Surrogate-model predictions

At the estimated r2SCAN+rVV10 level, a rhombohedral Cs₂O (0001)/tetragonal KInTe₂ (100) junction shows a work of separation W_sep of 0.32 J m⁻².
At the estimated r2SCAN+rVV10 level, Cmcm LaRh(001) on Pm-3n V3Ge(111) shows a work of separation W_sep of 3.16 J m⁻².
At the estimated r2SCAN+rVV10 level, a cubic LiCl (100)/cubic RbBr (100) junction shows a work of separation W_sep of 0.26 J m⁻².
According to estimated r2SCAN+rVV10, Immm V3B4(001) on C2/m Zn2V2O7(111) (remark: this method failed a lab check: work of separation) has a work of separation W_sep of 2.95 J m⁻².
According to estimated r2SCAN+rVV10, Bi(0001) on Ga-ended Ti2GaC(0001) (211 MAX structure) (remark: this method has passed no lab check, and failed one on pairs that react) has a work of separation W_sep of 0.77 J m⁻².
According to estimated r2SCAN+rVV10, a cubic BaNbO₃ (100)/β-Co (110) junction has a work of separation W_sep of 2.68 J m⁻².
At the estimated r2SCAN+rVV10 level, a body-centered cubic Li (110)/trigonal SrMg₂N₂ (10-11) junction (remark: this method failed a lab check: work of separation) shows a work of separation W_sep of 0.82 J m⁻².
At the estimated r2SCAN+rVV10 level, an orthorhombic TiSi (001)/orthorhombic Zr₃AlN (010) junction shows a work of separation W_sep of 3.04 J m⁻².
At the estimated r2SCAN+rVV10 level, a trigonal Ag₂F (10-10)/cubic V₃Ge (100) junction shows a work of separation W_sep of 2.86 J m⁻².
According to estimated r2SCAN+rVV10, a hexagonal PtSn (10-10)/orthorhombic Sr₂Sn (001) junction (remark: this method failed a lab check: work of separation) has a work of separation W_sep of 1.56 J m⁻².
According to estimated r2SCAN+rVV10, a rhombohedral BaNiF₆ (11-20)/hexagonal WSe₂ (0001) junction has a work of separation W_sep of 0.36 J m⁻².
According to estimated r2SCAN+rVV10, an orthorhombic TiSi (001)/cubic TbHg (110) junction has a work of separation W_sep of 2.31 J m⁻².
According to estimated r2SCAN+rVV10, a cubic GeTe (110)/cubic perovskite SrMnO₃ (110) junction has a work of separation W_sep of 0.84 J m⁻².
According to estimated r2SCAN+rVV10, a Sr (111) coating on tetragonal zirconia-structured HfO₂ (001) (remark: this method failed a lab check: a work of adhesion's change between two substrates) has a work of separation W_sep of 1.27 J m⁻².
According to estimated r2SCAN+rVV10, Pm-3m TmTl(110) on Fm-3m Rh(111) has a work of separation W_sep of 3.85 J m⁻².
At the estimated r2SCAN+rVV10 level, Pm-3m HoTl(110) on P21/m Zn3Mo2O9(001) (remark: this method failed a lab check: work of separation) shows a work of separation W_sep of 2.23 J m⁻².
At the estimated r2SCAN+rVV10 level, an A15 Nb₃Au (110)/B2 NdZn (110) junction shows a work of separation W_sep of 3.22 J m⁻².
At the estimated r2SCAN+rVV10 level, a CrB-type NiB (110)/orthorhombic ScGe (010) junction shows a work of separation W_sep of 3.6 J m⁻².
At the estimated r2SCAN+rVV10 level, Immm Rb2PtS2(011) on P42/mnm TiO2(100) shows a work of separation W_sep of 0.52 J m⁻².
According to estimated r2SCAN+rVV10, a cubic FeRh (110)/TiSi₂ (010) (Fddd) junction has a work of separation W_sep of 3.29 J m⁻².
According to estimated r2SCAN+rVV10, an orthorhombic SrN₆ (001)/hexagonal YCuO₂ (11-22) junction has a work of separation W_sep of 0.92 J m⁻².
At the estimated r2SCAN+rVV10 level, I41md NbAs(001) on P42/mnm MgF2(100) (remark: this method failed a lab check: work of separation) shows a work of separation W_sep of 0.82 J m⁻².
At the estimated r2SCAN+rVV10 level, a tetragonal Mo₂N (100)/hexagonal ZnS (0001)B junction (remark: this method failed a lab check: work of separation) shows a work of separation W_sep of 1.31 J m⁻².
According to estimated r2SCAN+rVV10, a B2 PrHg (110)/trigonal SiO₂ (10-10) junction (remark: this method failed a lab check: work of separation) has a work of separation W_sep of 2.77 J m⁻².
At the estimated r2SCAN+rVV10 level, a hexagonal NbN (10-12)/fcc Cu (100) junction shows a work of separation W_sep of 3.4 J m⁻².
At the estimated r2SCAN+rVV10 level, Fd-3m MgCu2(111) on F-43m InP(100) (remark: this method failed a lab check: work of separation) shows a work of separation W_sep of 2.27 J m⁻².
According to estimated r2SCAN+rVV10, a cubic SrTl (110)/yellow TlI (001) junction (remark: this method failed a lab check: work of separation) has a work of separation W_sep of 0.71 J m⁻².
At the estimated r2SCAN+rVV10 level, an Y (0001) coating on Ta-ended tungsten carbide-structured TaN (0001) (remark: this method has passed no lab check, and failed one on pairs that react) shows a work of separation W_sep of 3.53 J m⁻².
According to estimated r2SCAN+rVV10, a tetragonal Nb₅Se₄ (110)/tetragonal FePt (100) junction has a work of separation W_sep of 2.37 J m⁻².
According to estimated r2SCAN+rVV10, a cubic Mo₃Ga (110)/body-centered cubic Mo (100) junction has a work of separation W_sep of 5.41 J m⁻².
According to estimated r2SCAN+rVV10, a hexagonal WC (11-20)/tetragonal AcOCl (001) junction (remark: this method failed a lab check: work of separation) has a work of separation W_sep of 0.67 J m⁻².
According to estimated r2SCAN+rVV10, a body-centered cubic Li (110)/orthorhombic Pd₃Te₂ (010) junction has a work of separation W_sep of 2.09 J m⁻².